Ta2TiW [Fm-3m] was studied in ML-r²SCAN, where its reflectance at a wavelength of 550 nm equals 43.7 %. tetragonal Nb-W-Mo compound Nb3WMo2 [P4/mmm] was studied in ML-r²SCAN, where its reflectance at a wavelength of 550 nm equals 55.0 %. Within ML-r²SCAN, tetragonal Hf2RuZnC (hafnium ruthenium zinc carbide) [P4/mmm] is found to have a reflectance at a wavelength of 550 nm of 49.3 %. hexagonal Co-Al compound Co2Al5 [P63/mmc] was studied in ML-r²SCAN, where its reflectance at a wavelength of 550 nm equals 51.1 %.